Hf3SiO8 (P2, #3), Sb incorporated on the O sublattice (Sb_O) by ML-r2SCAN with HSE06 band edges (remark: further charges may be stable) → (+1/0) charge transition level above the VBM 3.42 eV
SrAuF4 (I4/mcm), F on Sr's site by ML-hybrid DFT (HSE06) (remark: further charges may be stable) → (+1/0) charge transition level above the VBM 0.54 eV
SnS2 (P6_3mc, #186), Sb incorporated on the Sn sublattice (Sb_Sn) by ML-hybrid DFT (HSE06) (remark: further charges may be stable) → (+1/0) charge transition level above the VBM 1.44 eV
Au2SrS2 (I4_1/amd, #141), P incorporated on the S sublattice (P_S) by ML-hybrid DFT (HSE06) (remark: further charges may be stable) → (+1/0) charge transition level above the VBM 0.34 eV
Ge5Sb2Te5 (P3m1, #156), Te-on-Sb antisite defect (Te_Sb) by ML-hybrid DFT (HSE06) (remark: further charges may be stable) → (+1/0) charge transition level above the VBM 0.29 eV
AuAg5Al4Se2O10 (P2_1/c, #14), Au self-interstitial (Au_i) by ML-r2SCAN with HSE06 band edges (remark: further charges may be stable) → (+1/0) charge transition level above the VBM 1.22 eV
C4H4Li2O6 (Cc), O vacancy by ML-DD-RSH-CAM (remark: further charges may be stable) → (+1/0) charge transition level above the VBM 3.09 eV
inverse perovskite Sr3GeO (Pnma, #62), Bi incorporated on the Ge sublattice (Bi_Ge) by ML-r2SCAN+rVV10 with HSE06 band edges (remark: further charges may be stable) → (+1/0) charge transition level above the VBM 0.69 eV
InKO2 (R-3m, #166), Er incorporated on the K sublattice (Er_K) by ML-hybrid DFT (HSE06) (remark: further charges may be stable; 4f levels left out) → (+1/0) charge transition level above the VBM 3.64 eV
In2Ca3P4 (C2/c, #15), In self-interstitial (In_i) by ML-r2SCAN+rVV10 with HSE06 band edges (remark: further charges may be stable) → (+1/0) charge transition level above the VBM 1.34 eV
Cu2CaO4 (I4_1/a, #88), F incorporated on the O sublattice (F_O) by ML-r2SCAN with HSE06 band edges (remark: further charges may be stable) → (+1/0) charge transition level above the VBM 1.57 eV
ZnCdMg2S4 (I-42m, #121), Al incorporated on the Mg sublattice (Al_Mg) by ML-r2SCAN with HSE06 band edges (remark: further charges may be stable) → (+1/0) charge transition level above the VBM 3.43 eV
ordered Mg0.25Cd0.75S (P-43m, #215), Zn incorporated on the Cd sublattice (Zn_Cd) by ML-DD-RSH-CAM (remark: further charges may be stable) → (+1/0) charge transition level above the VBM 0.37 eV
SrS2C2N2 (C2/c, #15), H in an interstitial position (H_i) by ML-r2SCAN with HSE06 band edges (remark: further charges may be stable) → (+1/0) charge transition level above the VBM 2.36 eV
Li8N2Te (I4_1md, #109), Te vacancy (V_Te) by ML-hybrid DFT (HSE06) (remark: further charges may be stable) → (+1/0) charge transition level above the VBM 1.56 eV
Te4O9 (R-3), F on O's site by ML-hybrid DFT (HSE06) (remark: further charges may be stable) → (+1/0) charge transition level above the VBM 2.84 eV